Surrogate-model predictions (not first-principles results)

- CrZnY₃S₇ [P6₃]: ML-r2SCAN and HSE06 high-frequency dielectric constant 6.66
- CsCaMnO₄H [F222]: ML-r2SCANh high-frequency dielectric constant 3.07
- C₁₈H₁₄N₄ [P1̄]: ML-HSE06 high-frequency dielectric constant 3.13
- Sr2YBiSe5 [P-1]: ML-HSE06 high-frequency dielectric constant 7.01